Properties predicted by machine learning for possibly hypothetical materials (not first-principles results):

formula  symmetry  method  remark  top zone-centre optical mode [cm-1]
Ba2WNbO6  Fm-3m  ML-r²SCAN  without LO-TO splitting  737